Estimates for ideal, clean interfaces

- V (110)/W5Si3 (101) interface: estimated r2SCAN+rVV10 (remark: this method has passed no lab check, and failed one on pairs that react) ideal work of separation 5.06 J/m2
- TiAl (101)/Pt-terminated PtCoO2 (0001) interface: estimated r2SCAN+rVV10 (remark: this method has passed no lab check, and failed one on pairs that react) ideal work of separation 6.53 J/m2
- I4/mcm Zr2Si(001) on P212121 KAs(001): estimated r2SCAN+rVV10 (remark: this method failed a lab check: work of separation) ideal work of separation 2.16 J/m2
- SrNbO3 (010) (Pnma) on CaZrO3 (010) (Pnma): estimated r2SCAN+rVV10 (remark: this method failed a lab check: work of separation) ideal work of separation 2.74 J/m2